- Co₇₀B₁₈Cu₇Cr₅ glass: ML-DFT-r2SCAN (remark: a learned potential made the glass) mass per unit volume 8.30 g/cm^3
- amorphous Fe59Te41 oxide: ML-r²SCAN+rVV10 (remark: a learned potential made the glass) mass per unit volume 5.24 g/cm^3
- amorphous Bi79La21 oxide: ML-r²SCAN+rVV10 (remark: a learned potential made the glass) mass per unit volume 7.75 g/cm^3
- Si₄₄Sb₁₀Se₂₉P₁₇ glass: ML-r²SCAN+rVV10 (remark: a learned potential made the glass) mass per unit volume 3.46 g/cm^3
- Sb₂₃Ge₃₃Se₁₆Te₂₈ glass: ML-r²SCAN+rVV10 (remark: a learned potential made the glass) mass per unit volume 5.49 g/cm^3
- 36.2TeO₂–33.9TiO₂–13Sc₂O₃–16.9HfO₂ glass (mol%): ML-r²SCAN+rVV10 (remark: a learned potential made the glass) mass per unit volume 5.33 g/cm^3
- Ge₄₁As₂₃Si₃₆ glass: ML-r²SCAN+rVV10 (remark: a learned potential made the glass) mass per unit volume 4.47 g/cm^3
- amorphous Fe55B32Si13: ML-DFT-r2SCAN (remark: a learned potential made the glass) mass per unit volume 6.54 g/cm^3
- 76.5ZrO₂–23.5Lu₂O₃ glass (mol%): ML-r²SCAN+rVV10 (remark: a learned potential made the glass) mass per unit volume 6.90 g/cm^3
- 83TiO₂–17La₂O₃ glass (mol%): ML-r²SCAN+rVV10 (remark: a learned potential made the glass) mass per unit volume 4.78 g/cm^3
- 35.8In₂O₃–26.8Al₂O₃–19.5ZnO–17.9WO₃ glass (mol%): ML-r²SCAN+rVV10 (remark: a learned potential made the glass) mass per unit volume 5.77 g/cm^3
- amorphous Ge18Sb20Se46S16: ML-r²SCAN+rVV10 (remark: a learned potential made the glass) mass per unit volume 4.38 g/cm^3
- Ge₂₁P₉Te₆₀Se₁₀ glass: ML-r²SCAN+rVV10 (remark: a learned potential made the glass) mass per unit volume 5.12 g/cm^3
- Sb₃₀Se₄₄Te₂₆ glass: ML-r²SCAN+rVV10 (remark: a learned potential made the glass) mass per unit volume 5.42 g/cm^3
- Hf₄₄Se₃₈S₁₈ glass: ML-r²SCAN+rVV10 (remark: a learned potential made the glass) mass per unit volume 9.27 g/cm^3
- Fe₃₉B₄₁Co₂₀ glass: ML-DFT-r2SCAN (remark: a learned potential made the glass) mass per unit volume 7.14 g/cm^3
- Sb₁₇Ge₅Sn₇₁S₇ glass: ML-r²SCAN+rVV10 (remark: a learned potential made the glass) mass per unit volume 5.88 g/cm^3
- Fe₇₇B₁₄Co₉ glass: ML-DFT-r2SCAN (remark: a learned potential made the glass) mass per unit volume 7.54 g/cm^3
- Sb₂₄Te₅₃Se₂₃ glass: ML-r²SCAN+rVV10 (remark: a learned potential made the glass) mass per unit volume 5.64 g/cm^3
- Li₁₆Te₈₄ glass: ML-r²SCAN+rVV10 (remark: a learned potential made the glass) mass per unit volume 5.52 g/cm^3
- amorphous Ta75Hf13Sr9Sc3 oxide: ML-r²SCAN+rVV10 (remark: a learned potential made the glass) mass per unit volume 7.54 g/cm^3
- W₆₃B₂₇Co₁₀ glass: ML-DFT-r2SCAN (remark: a learned potential made the glass) mass per unit volume 16.13 g/cm^3
- 52.7Ta₂O₅–22.9GeO₂–13.7ZnO–10.7TiO₂ glass (mol%): ML-r²SCAN+rVV10 (remark: a learned potential made the glass) mass per unit volume 6.79 g/cm^3
- amorphous Zn55Sn27Ni12Ge6 oxide: ML-r²SCAN+rVV10 (remark: a learned potential made the glass) mass per unit volume 5.93 g/cm^3